Properties predicted by machine learning for possibly hypothetical materials.

Within ML-r²SCAN, Ca6GeGa [I4/mmm] is found to have a universal elastic anisotropy index of 0.48.
La2CoGeO6 [P21/c] was studied in ML-r2SCAN+U, where its universal elastic anisotropy index equals 0.200.